{"compound": "Ni6InC5", "space_group": "C2/m", "method": "ML-DFT-r2SCAN", "E_coh with spin-orbit coupling [eV/atom]": 5.4}
{"compound": "NbV6Co", "space_group": "Amm2", "method": "ML-DFT-r2SCAN", "E_coh with spin-orbit coupling [eV/atom]": 4.9}
{"compound": "Ta2B9Pd3Au10", "space_group": "I-4m2", "method": "ML-DFT-r2SCAN", "E_coh with spin-orbit coupling [eV/atom]": 5.0}
{"compound": "Ba5Sc10Cu15O6", "space_group": "P1", "method": "ML-DFT-r2SCAN", "E_coh with spin-orbit coupling [eV/atom]": 4.6}
{"compound": "Ba6Au5", "space_group": "Immm", "method": "ML-DFT-r2SCAN", "E_coh with spin-orbit coupling [eV/atom]": 3.4}
{"compound": "Cu4Zn3Ga2", "space_group": "R-3m", "method": "ML-r2SCAN+rVV10", "E_coh with spin-orbit coupling [eV/atom]": 3.1}
{"compound": "Ba3Ca2Ga3P2PdAu", "space_group": "P-6m2", "method": "ML-DFT-r2SCAN", "E_coh with spin-orbit coupling [eV/atom]": 3.6}
{"compound": "Tm2TeS", "space_group": "R3m", "method": "ML-DFT-r2SCAN", "E_coh with spin-orbit coupling [eV/atom]": 5.2}